compound & symmetry & system & method & formation energy [eV] \\
\hline
Ag9Co3Sn4 & Pm-3m & neutral Ag vacancy, Ag-rich & ML-r2SCAN & 0.01 \\